# Neural-network predictions for known or invented materials

[ML-r²SCAN] SrMg₃Al₂ (space group Pmmm), neutral Al-site vacancy, Al-rich conditions: formation energy = 0.96 eV
[ML-r²SCAN] TaCoSn (space group F4̄3m), neutral Ta-site vacancy, Ta-rich conditions: formation energy = 4.17 eV
[ML-r2SCAN+rVV10] Ca₃LaCd₂Hg₃Te₉ (space group P3m1), neutral Cd-site vacancy, Cd-rich conditions: formation energy = 0.78 eV
[ML-PBEsol] Sc5Sr5N4 (space group P-3m1), neutral N vacancy, N-rich: formation energy = 4.08 eV
[ML-r²SCAN] AuPd₂ (space group C2/m), neutral Pd-site vacancy, Pd-rich conditions: formation energy = 0.84 eV
[ML-r²SCAN] ScTi₄N₄ (space group C2/c), neutral N-site vacancy, N-rich conditions: formation energy = 3.94 eV
[ML-r²SCAN] MgO (space group I4/mcm), neutral Mg-site vacancy, Mg-rich conditions: formation energy = 8.01 eV
[ML-r²SCAN] Ni2PdRu (space group P4/mmm), neutral Ni vacancy, Ni-rich: formation energy = 1.40 eV